Neural-network predictions for real and hypothetical materials.

At the ML-r2SCAN level, Ti₁₂CrRe₁₀Si₁₈ (Amm2) shows a predicted band gap of 0.00 eV.
At the ML-r2SCAN+U+rVV10 level, CoHf₂O₅ (Cmc2₁) shows a predicted band gap of 3.56 eV.